compound & symmetry & system & theory & remark & result \\
\hline
amorphous SiO2/HfO2 with an oxide layer of 50% Po and 50% Yb, at 3.6×10¹⁴ cations/cm² & - & - & ML-r2SCAN & a learned potential made the glass; this method failed a lab check; the HfO2 is largely crystalline & change in threshold voltage -0.693 V \\
Al3Co & Cmcm & - & ML-r2SCAN & - & estimated band gap Eg 0.00 eV \\
Sr₁₆MnSb₄Pd₄Rh₅ & P4/mmm, tetragonal & - & ML-r2SCAN+rVV10 & - & ωp 1.90 eV \\
C₂₈H₂₈Br₂Ca₂N₄O₁₀ & P1̄, triclinic & - & ML-HSE06 & - & estimated band gap Eg 3.77 eV \\
CuHf₆N₄(011̄8) & R3̄m, rhombohedral & - & ML-r2SCAN & - & work function Φ 3.19 eV \\
W₂Te₃ & C2/m, monoclinic & - & ML-rev-vdW-DF2 & - & estimated band gap Eg 0.00 eV \\
Mn₃Sn₄IrS₄O₁₂ & P1̄, triclinic & - & ML-r2SCAN+rVV10 & - & bulk elastic modulus 94 GPa \\
MgRhH3 & Pm-3m & - & ML-r2SCAN & - & G-modulus 55 GPa \\
Al₂W₃N₆(1 3 0) & Cmcm, orthorhombic & - & ML-r2SCAN+rVV10 & - & valence band maximum below the vacuum level 4.04 eV \\
MgInMoF₆ & P3̄1c, trigonal & - & ML-r2SCAN+U & - & electron effective mass 1.01 mₑ \\
Hf₆Cr₂Fe₃Ge₄B₁₁(2 0 1̄) & C2/m, monoclinic & - & ML-r2SCAN & - & surface energy γ 2.27 J/m^2 \\
single-layer ZrSe₃/Fe(110) interface & - & - & ML-r2SCAN+rVV10 with HSE06 band edges & this method failed a lab check & Ec − EF at the interface 0.15 eV \\
Zr₃BN₅ & P4/ncc, tetragonal & N-on-Zr antisite (N_Zr) & ML-HSE06 & further charges may be stable & transition level ε(0/−) measured from the VBM 1.21 eV \\
C₆H₄N₂S₂(1 0 2̄) & P2₁/c, monoclinic & from the bulk band edges & ML-HSE06 & - & valence band maximum below the vacuum level 6.02 eV \\
Pb₃₁FeSe₃₂ & Pm3̄m, cubic & - & ML-HSE06 & - & clamped-ion dielectric permittivity ε(∞) 15.3 \\
single-layer HfSe₂/Ti(0001) interface & - & - & ML-r2SCAN+rVV10 with HSE06 band edges & this method failed a lab check & Ec − EF at the interface 0.32 eV \\